Values estimated by a neural network for real and hypothetical materials (not first-principles results):

Cu2AgSn (I-4) by ML-r²SCAN -> intensity reflection coefficient at 633 nm 67.4 %
ScHfO3F (P2_1/c) by ML-HSE -> estimated band gap in the presence of spin-orbit coupling 6.25 eV
C44H32O2P2 (C2) by ML-DD-r2SCANH with spin-orbit coupling -> DD-r²SCANH E_g(min. direct) − E_g(fundamental) 0.037 eV
Sr3Ag2In4 (C2/m) by ML-r²SCAN -> estimated band gap in the presence of spin-orbit coupling 0.00 eV
La2ZrZn4Ga3 (P-4m2) by ML-r²SCAN -> DOS at the Fermi level 0.413 per eV per atom
BaRh9Al2 (I41/amd) by ML-r²SCAN -> interband contribution to ε_2 at 5 eV 5.58
CsRbPt2Rh6O16 (P6_3/mmc) by ML-r2SCAN+U -> elastic modulus c13 26 GPa
AgAu5Sn (I4/mcm) by ML-r²SCAN -> maximum plasma energy ħω_p 6.84 eV
Ce2Ti4O11 (C2/c), T/K = 300 by ML-r²SCAN -> percent 4-phonon contribution to τ⁻¹ of heat-carrying phonons 7.7
Na2GeSeS2 (C2/m) by ML-r2SCAN + SOC -> conduction-band spin-splitting coefficient α 0.0000 eV Å
LiC9 (P6/mmm) by ML-r²SCAN -> crystal binding energy relative to isolated atoms 7.03 eV atom⁻¹
amorphous Ta63P14B13Si10 oxide by ML-r2SCAN+rVV10 (remark: a learned potential made the glass) -> average distance between bonded atoms 1.829 angstrom
La6SnTe5 (C2/m) by ML-r2SCAN+rVV10 -> r.m.s. Fermi speed 6.06 ×10⁵ m/s
K2Rb2BaMgTe2Se2 (Ibam) by ML-r2SCAN+rVV10 -> SOC-corrected cohesive energy 3.21 eV atom⁻¹
NbRu2Si2 (I4/mmm) by ML-r²SCAN -> magnetic polarization J 0.026 T
Cs2UI2N4 (C2/m) by ML-r2SCAN+U shifted to the HSE06 gap -> long-wavelength index of refraction 2.09